Estimates from a network trained on simulations (not first-principles results).

When Sr3Zn2In2 in C2/m is calculated with ML-r2SCAN, the absorption of a small sphere in water (700 to 1350 nm) is 6.1 μm²/μm³.